InGaS3 (Cc); ML-r²SCAN and r²SCAN+rVV10; electronic dielectric constant: 5.48
TiMn2O4 (#166); ML-HSE06, on the structure from r²SCAN+U; electronic dielectric constant: 4.56
In2HgGeSe4 (Pm); ML-r²SCANh; electronic dielectric constant: 8.4
Th2N2S (#164); ML-DFT-HSE06; electronic dielectric constant: 6.76
SnLaAgS3 (Pnma); ML-DFT-HSE06; electronic dielectric constant: 8.1
Cs2Te9MoS (#2); ML-DFT-r2SCAN; r2SCAN-calculated ε_inf: 10.4
AlGe2Si2As (#156); ML-HSE06, on the structure from r²SCAN+rVV10; ε_∞ (HSE06): 11.0
La2PCl3 (#23); ML-DFT-r2SCAN; electronic dielectric constant: 5.44